Estimates from a network trained on simulations for known or invented materials

Crystal	Space group	System	Functional	Result
PrY2O4Br	P212121	temperature: 300 K	ML-r²SCAN	isotopically pure lattice thermal conductivity 2.47 W/(m K)
Ag2InAsS4	P1	temperature: 300 K	ML-r²SCAN	isotopically pure lattice thermal conductivity 0.53 W/(m K)
TaBO4	I41/amd	temperature: 300	ML-r²SCAN	mean lattice thermal conductivity with one isotope of each element at 300 K by the Boltzmann equation in r2SCAN 45 W/(m K)
CaGeSe2	R-3m	-	ML-r²SCAN	mean lattice thermal conductivity with one isotope of each element at 300 K by the Boltzmann equation in r2SCAN 1.52 W/(m K)
NaCu2P2Se5	P41212	-	ML-r2SCAN+rVV10	mean lattice thermal conductivity with one isotope of each element at 300 K by the Boltzmann equation in r2SCAN 0.64 W/(m K)
Ga4SiSb2Te	I-42m	-	ML-r2SCAN+rVV10	mean lattice thermal conductivity with one isotope of each element at 300 K by the Boltzmann equation in r2SCAN 13.8 W/(m K)
magnesium manganese oxide (MgMn5O8)	I-4m2	temperature: 300 K	ML-r²SCAN	isotopically pure lattice thermal conductivity 14.3 W/(m K)
Ba12Mg3Ti2Re6W2O46	P-1	at 300 K	ML-r²SCAN	isotopically pure lattice thermal conductivity 1.79 W/(m K)
barium zinc chromium sulfide (BaZnCr2S8)	R-3	temperature: 300 K	ML-r²SCAN	isotopically pure lattice thermal conductivity 1.18 W/(m K)
LiCuZnSnS4	P1	temperature: 300 K	ML-r²SCAN	isotopically pure lattice thermal conductivity 7.4 W/(m K)
yttrium indium oxide (Y3InO6)	P1	temperature: 300 K	ML-r²SCAN	isotopically pure lattice thermal conductivity 8.3 W/(m K)
K4CrO4(NO3)2	P21/c	temperature: 300	ML-r²SCAN	mean lattice thermal conductivity with one isotope of each element at 300 K by the Boltzmann equation in r2SCAN 0.56 W/(m K)
CsCaDySe3	Pbam	at 300 K	ML-r2SCAN+rVV10	isotopically pure lattice thermal conductivity 1.87 W/(m K)
Rb10Si3B4C6O2	Pmm2	temperature: 300 K	ML-r²SCAN	isotopically pure lattice thermal conductivity 1.13 W/(m K)
GaTa4Te8	R3m	-	ML-r2SCAN+rVV10	mean lattice thermal conductivity with one isotope of each element at 300 K by the Boltzmann equation in r2SCAN 4.2 W/(m K)
BiAlO3	P21/c	at 300 K	ML-r²SCAN	isotopically pure lattice thermal conductivity 2.69 W/(m K)